Properties predicted by machine learning for possibly hypothetical materials (not calculations):

Calculations on the (001) surface of Rb2ZrBr4F2 (C2/m) (from the bulk band edges) with ML-HSE06 yield an E_vac − E_VBM of 7.2 eV. With ML-HSE06, we obtain for the (001) surface of Mg5TeSe4 (I4/mmm) (from the bulk band edges) an E_vac − E_VBM of 5.2 eV.